Machine-learning estimates, not calculations

According to surrogate HSE, a pair made of a substitutional P atom and Cu in an interstitial position (P$_{\mathrm{Ge}}$–Cu$_{\mathrm{i}}$) in Ge (remark: shallow levels aren't counted) has a transition level above valence band (+2/0) of 0.53 eV. At the estimated HSE level, C on O's site next to Sn on Al's site in alpha-Al2O3 (R-3c) (remark: shallow levels aren't counted) shows a transition level above valence band (-1/-3) of 7.14 eV. According to surrogate HSE, a pair made of a Te atom occupying an O lattice site and vanadium in an interstitial position in β-Ga$_2$O$_3$ (C2/m) has a binding energy (positive if they attract) (Te_O(0) + vanadium_i(+3) → Te_O–vanadium_i(+3)) of 0.24 eV. At the surrogate HSE level, a pair made of a Lu atom occupying a Hf lattice site and a Mo atom occupying a Hf lattice site (LuHf–MoHf) in polar orthorhombic HfO$_2$ (Pca2$_1$) shows a binding energy (positive if they attract) (Lu_Hf(-1) + Mo_Hf(0) → Lu_Hf–Mo_Hf(-1)) of 0.05 eV.